Estimates for ideal, clean interfaces

Formula, Method, Remark, Work of separation W_sep [J/m2]
yttrium antimonide (100) grown on cesium sulfide (001), ML-estimated r²SCAN+rVV10, this method failed a lab check: work of separation, 0.5
lanthanum tristannide (111) grown on KYS2 (0001), ML-estimated r²SCAN+rVV10, this method failed a lab check: work of separation, 0.23